Surrogate-model predictions

| Formula | Symmetry | System | Method | Remark | Result |
|---|---|---|---|---|---|
| 3C-SiC | F-43m | Ga_C-V_Si pair | ML-estimated HSE06 | - | binding energy at E_F = the conduction band's bottom 2.41 eV |
| InGaZnO4 | P2/m | nearest-neighbor pair of a F atom at an interstitial site and substitutional Y on the In sublattice, an ordered alloy | ML-predicted HSE06 | - | energy gain upon Y_In(0) + F_i(0) → Y_In–F_i(0) 0.52 eV |
| monoclinic HfO2 | - | I substituting for O and the F-on-O substitution on neighbouring sites | ML-HSE06 | shallow levels aren't counted | transition level below conduction band (+8/+6) 5.56 eV |
| TaN | P-6m2 | Hf_Ta–V_Ta pair, WC-type | ML-predicted r2SCAN | - | migration barrier 4.16 eV |
| zinc-blende SiGe | - | B-on-Si substitution next to Ge at an interstitial site, an ordered alloy | ML-HSE06 | - | binding energy for E_F pinned at the valence band's top 1.27 eV |
| zinc-blende GaAs | - | Hf_Ga-Be_i complex | surrogate HSE06 | - | binding energy (positive if they attract) (Fermi level at mid-gap) -0.35 eV |
| bulk 2H-MoS2 | - | Ru interstitial with charge +2 | surrogate r2SCAN | - | long-range migration barrier 1.36 eV |
| alpha-Al2O3 | - | carbon replacing an oxygen atom next to cadmium replacing an aluminum atom | ML-estimated HSE06 | - | binding energy (positive if they attract) (Fermi level at the valence band's top) 2.04 eV |
| wurtzite GaN | - | single Sc atom replacing Ga adjacent to an interstitial K atom | ML-estimated HSE06 | - | binding energy (positive if they attract) (Sc_Ga(0) + K_i(+1) → Sc_Ga–K_i(+1)) 0.15 eV |
| rock-salt MgO | - | Ca_Mg-K_i complex | ML-estimated HSE06 | - | binding energy when E_F lies at mid-gap 0.01 eV |
| zinc-blende GaSb | F-43m | complex of Sr in place of one Ga atom and W substituting for Ga | surrogate HSE06 | - | association energy for Sr_Ga(-1) + W_Ga(0) → Sr_Ga–W_Ga(-1) 0.12 eV |
| c-Si | - | Ag on Si's site next to interstitial O | ML-estimated HSE06 | - | binding energy (positive if they attract) (Ag_Si(0) + O_i(0) → Ag_Si–O_i(0)) 0.5 eV |
| wurtzite ZnO | - | Si_Zn-Mn_i pair | surrogate HSE06 | shallow levels aren't counted | (+2/+1) level measured from the valence band maximum 2.28 eV |
| h-BN | P63/mmc | nearest-neighbour configuration of Zn occupying one B site and Nb at a site normally held by B | surrogate HSE06 | - | charge-neutral pair binding energy 2.74 eV |
| YF3 | Pnma | +3 state of the B interstitial, orthorhombic | ML-predicted HSE06 | - | migration energy 1.19 eV |
| sinoite (Si2N2O) | - | complex of Be in place of one Si atom and a F atom at an interstitial site | ML-estimated HSE06 | - | pair binding energy at total charge -1 2.18 eV |
| beta-Ga2O3 | C2/m | single S atom replacing O immediately neighbouring Cr at an interstitial site | estimated HSE06 | - | fixed-charge binding energy (q = 0) 0.14 eV |
| zinc-blende ZnSe | - | nearest-neighbour configuration of the Ge-on-Zn substitution and one H atom in an interstitial position | estimated HSE06 | shallow levels aren't counted | +3/+1 ionization level above the VBM 0.5 eV |
| zincblende ZnS | - | vanadium diffusing interstitially, 1+ charge state | estimated HSE06 hybrid DFT | - | migration barrier 0.95 eV |
| bixbyite In2O3 | - | 1NN complex of a single Al atom replacing In with one B atom in place of a host In atom | ML-estimated HSE06 | - | binding energy (positive if they attract) (Fermi level at mid-gap) 0.02 eV |
| quartz-type GeO2 | - | Br on O's site next to C on O's site | ML-estimated HSE06 | - | complex binding energy, Br_O(+1) + C_O(-1) → Br_O–C_O(0) 1.64 eV |
| AlN | - | Te interstitial [+2], wurtzite | surrogate r2SCAN | - | migration enthalpy 1.57 eV |
| CuAu-I ordered InGaAs2 | P-4m2 | Sc substituting for In next to a Ni interstitial, an ordered alloy | surrogate HSE06 | - | binding energy (positive if they attract) (Sc_In(0) + Ni_i(+2) → Sc_In–Ni_i(+2)) 0.08 eV |
| rutile TiO2 | - | +1 state of mobile interstitial Mn | ML-HSE06 | - | migration enthalpy 1.16 eV |